Learned estimates of DFT results (not first-principles results):

We ran ML-r²SCAN on Cu1 Si1 Tb1 [#194] and found that its B0 is 103 GPa. We ran ML-r²SCAN on Mo6 N2 Pt1 Ru3 [#12] and found that its E_f is -0.24 eV per atom. We ran ML-r²SCAN+rVV10 with HSE06 band edges on I4/mcm CuAl2(101) on R-3 CaPdF6(01-12) (remark: this method failed a lab check) and found that its n-SBH is 0.98 eV. When the interface between Ga(010) and bismite-structured Bi2O3(010) is calculated with ML-r²SCAN+rVV10 (remark: this method failed a lab check), the separation work is 0.72 J/m².